Values estimated by a neural network

formula, space group, case, functional, ionization energy [eV]
YGaF6, R-3, "(11-20) surface, from the bulk band edges", ML-HSE06, 11.94